Properties predicted by machine learning for possibly hypothetical materials (not simulated directly)

With ML-DD-r2SCANH, we obtain for YTaO4 (space group P4/mmm) an excess of the least direct gap over the band gap by DD-r2SCANH of 0.270 eV.